Output of a DFT surrogate for known or invented materials (not first-principles results):

Task: estimate the ML-r2SCAN result for hexagonal Fe₂Rh₆Si (P-62m, #189).
Answer: plasma frequency 2.85 eV

Task: estimate the ML-r²SCAN+rVV10 result for orthorhombic Ga₃La₂₄Se₂₀V (Cmmm, #65).
Answer: plasma frequency 2.08 eV

Task: estimate the ML-r2SCAN result for tetragonal AuIr₂Y₃ (P4/mmm, #123).
Answer: plasma frequency 5.05 eV

Q: What does ML-r²SCAN+U give for V2GaIr6Se4O (P-1)?
A: The plasma frequency is 1.86 eV.